Rough figures, taken from calculations and perturbed at random.

This section concerns Sn on Si's site next to interstitial H in α-quartz SiO2 (P3221), whose pairing energy (Sn(Si)[0] + H(i)[−1] → (Sn(Si)-H(i))[−1], isolated defects minus complex) in approximate PBE0 is 1.78 eV.
In approximate HSE, the pairing energy (Ge(Zr)[0] + v(O)[+2] → (Ge(Zr)-v(O))[+2], isolated defects minus complex) associated with an O vacancy defect adjacent to a substitutional Ge impurity at the Zr site in monoclinic ZrO2 (P2_1/c) is 0.8 eV.
Going by approximate PBE0, the pairing energy (Al(B)[0] + v(B)[−1] → (Al(B)-v(B))[−1], isolated defects minus complex) for a B vacancy defect adjacent to a substitutional Al impurity at the B site in hexagonal BN (remark: v_B can rearrange into a lower defect) should be about 1.41 eV.
Density functional theory with approximate PBE0 puts the pairing energy (F(O)[+1] + v(Ge)[−3] → (F(O)-v(Ge))[−2], isolated defects minus complex) for F on O's site next to a vacancy of Ge in rutile GeO2 (P42/mnm) (remark: F_O–v_Ge can rearrange into a lower defect; v_Ge can rearrange into a lower defect) at 2.56 eV.
The table lists the approximate HSE pairing energy (Fermi energy at mid-gap, isolated defects minus complex) for a Ti vacancy defect adjacent to an O vacancy defect in rutile (TiO2) (remark: sensitive to the host's soft mode) as about 1.09 eV.
For the pairing energy (N(O)[−1] + H(i)[−1] → (N(O)-H(i))[−2], isolated defects minus complex) of a H interstitial defect adjacent to a substitutional N impurity at the O site in rock-salt MgO, approximate r²SCAN yields about -0.37 eV.
Going by approximate HSE, the pairing energy (Al(Ti)[0] + Mg(Ti)[+1] → (Al(Ti)-Mg(Ti))[+1], isolated defects minus complex) for a substitutional Mg impurity at the Ti site adjacent to a substitutional Al impurity at the Ti site in anatase (TiO2) (remark: the host may rearrange around Al_Ti–Mg_Ti(+1); a lower state of Al_Ti–Mg_Ti(+1) may be missing; the host may rearrange around Mg_Ti(+1)) should be about 1.77 eV.
